Calculated results with some random noise added

cubic Y2O3 (space group Ia-3), Ca on Y's site next to N on O's site
functional: approximate HSE06
remark: the host may rearrange around Ca_Y–N_O(+5); Ca_Y–N_O(+5) may not be converged
trap depth E_c − E_t (5+/3+): 5.61 eV

m-hafnium dioxide, defect pair of a C-for-O substitution and a W-for-Hf substitution
functional: approximate HSE06
remark: the host may rearrange around C_O–W_Hf(+4); C_O–W_Hf can rearrange into a lower defect
trap depth E_c − E_t (4+/2+): 3.42 eV

α-quartz silicon dioxide, defect pair of a Hf-for-Si substitution and interstitial K
functional: approximate HSE06
remark: the host may rearrange around Hf_Si–K_i(-1)
trap depth E_c − E_t (+/-): 1.82 eV

gallium(III) nitride, defect pair of a Mn-for-Ga substitution and interstitial Li
functional: approximate HSE06
trap depth E_c − E_t (+/0): 2.23 eV

α-aluminium oxide, defect pair of a La-for-Al substitution and a Ti-for-Al substitution
functional: approximate HSE06
trap depth E_c − E_t (3+/2+): 7.86 eV

beta-trisilicon tetranitride, defect pair of a Ge-for-Si substitution and a missing N atom
functional: approximate HSE06
trap depth E_c − E_t (0/-): 3.18 eV

zircon-type hafnium orthosilicate, missing O atom
functional: approximate HSE06
trap depth E_c − E_t (0/2-): 1.29 eV

monoclinic ZrO2 (space group P21/c), C on O's site
functional: approximate HSE06
trap depth E_c − E_t (3+/2-): 2.39 eV

4H-carborundum (space group P6_3mc), defect pair of a Sc-for-Si substitution and a vanadium-for-Si substitution
functional: approximate HSE06
trap depth E_c − E_t (+/0): 3.58 eV